# Learned estimates of DFT results for materials that may not exist (not calculations)

When (Eu,Lu)O_x-inserted amorphous SiO₂/HfO₂ at a cation dose of 10.9×10¹⁴ cm⁻² (50% Eu, 50% Lu) is calculated with ML-r²SCAN (remark: a learned potential made the glass; this method failed a lab check; the HfO2 is largely crystalline), the threshold-voltage change (ΔV_TH) is -0.35 V.
When an amorphous SiO₂–HfO₂ dielectric stack incorporating a layer of Y–Li–O with cation fractions of 75% Y and 25% Li is calculated with ML-r²SCAN (remark: a learned potential made the glass; this method failed a lab check; the HfO2 is largely crystalline), the threshold-voltage change (ΔV_TH) is -0.56 V.
When an amorphous SiO₂–HfO₂ dielectric stack incorporating a layer of Sr–P–O with cation fractions of 75% Sr and 25% P is calculated with ML-r²SCAN (remark: a learned potential made the glass; this method failed a lab check; the HfO2 is largely crystalline), the threshold-voltage change (ΔV_TH) is -0.94 V.
We ran ML-r²SCAN on amorphous SiO2/HfO2 with an oxide layer of 50% Pr and 50% Sr (remark: a learned potential made the glass; this method failed a lab check; the HfO2 is largely crystalline) and found that its threshold-voltage change (ΔV_TH) is -0.95 V.